Approximate values: calculated results with some random noise added.

For a pair made of Hf-site Sc and O-site F (ScHf–FO) in HfO₂ (Pca2₁), approximate HSE06 gives the metastable charge-state transition level (-/2-) referenced to the VBM as 5.50 eV.
In the case of a pair made of O-site S and O-site S (SO–SO) in beta-Ga₂O₃ (C2/m), the metastable charge-state transition level (3+/2+) referenced to the VBM from approximate r2SCAN is -0.51 eV.
The approximate HSE06 metastable charge-state transition level (+/0) referenced to the VBM for a pair made of interstitial H and a Ga vacancy (Hᵢ–V(Ga)) in InGaZnO₄ (P2/m, long-range-ordered alloy) (remark: the host may rearrange around v_Ga–H_i(+1); the host may rearrange around v_Ga–H_i(0)) is 1.63 eV.
Based on approximate r2SCAN, the metastable charge-state transition level (-/2-) referenced to the VBM for Al on Hf's site next to interstitial F in monoclinic HfO2 (P21/c) (remark: Al_Hf–F_i can rearrange into a lower defect) is estimated at 0.7 eV.
In the approximate r2SCAN description of a pair made of interstitial H and a Ga vacancy (Hᵢ–V(Ga)) in beta-Ga₂O₃ (C2/m) (remark: the host may rearrange around v_Ga–H_i(+1); v_Ga–H_i can rearrange into a lower defect), the metastable charge-state transition level (+/0) referenced to the VBM is 0.83 eV.
What does approximate r2SCAN give for the metastable charge-state transition level (2+/+) referenced to the VBM of F on O's site next to P on Si's site in ZrSiO4 (I41/amd)? 2.82 eV.
In this work, the metastable charge-state transition level (3+/2+) referenced to the VBM for a pair made of an O vacancy and O-site N (VO–NO) in bixbyite In₂O₃ (Ia3̄) at the approximate HSE06 level is 1.41 eV.
Note that the approximate HSE06 metastable acceptor ionization energy (0/-) for a pair made of Hf-site Y and Hf-site Sc (YHf–ScHf) in m-HfO₂ is 1.2 eV.
The approximate r2SCAN value of the metastable charge-state transition level (-/2-) referenced to the VBM for a pair made of interstitial H and a Hf vacancy (Hᵢ–V(Hf)) in ferroelectric orthorhombic HfO₂ is 0.60 eV.
Applied to a pair made of Zr-site Sr and O-site N (SrZr–NO) in baddeleyite (ZrO₂), approximate r2SCAN gives the metastable charge-state transition level (4+/3+) referenced to the VBM as about -0.34 eV.
Q: What is the approximate HSE06 metastable charge-state transition level (3-/4-) referenced to the VBM for Mg on Hf's site next to Si on Hf's site in HfZrO4 (Pc, an ordered alloy) (remark: some electrons of Mg_Hf–Si_Hf(-4) may be the host's own; Mg_Hf–Si_Hf(-4) may not be converged)? A: about 4.96 eV.
At the approximate HSE06 level, the metastable charge-state transition level (+/0) referenced to the VBM for a pair made of an O vacancy and Ga-site Ca (VO–CaGa) in beta-Ga₂O₃ is 3.82 eV.
Turning to Mg on Sc's site next to Mg on Sc's site in cubic Sc2O3 (Ia-3), the approximate HSE06 metastable acceptor ionization energy (0/-) amounts to 1.70 eV.
Within approximate r2SCAN, the metastable charge-state transition level (3+/2+) referenced to the VBM for a pair made of Zr-site Ta and O-site N (TaZr–NO) in monoclinic ZrO₂ (P2₁/c) comes to about 1.14 eV.
Property: metastable charge-state transition level (-/2-) referenced to the VBM; system: a vacancy of Si next to interstitial H in β-Si3N4 (P63/m) (remark: the host may rearrange around v_Si–H_i(-1)); approximate HSE06 value: 2.3 eV.
With exchange and correlation described by approximate HSE06, the metastable acceptor ionization energy (0/-) for a pair made of O-site N and O-site N (NO–NO) in InGaZnO₄ (P2/m, long-range-ordered alloy) is about 1.77 eV.
[approximate HSE06] The metastable charge-state transition level (2+/+) referenced to the VBM for a pair made of interstitial H and a substitutional P atom (Hᵢ–P(Si)) in Si is about 0.25 eV.
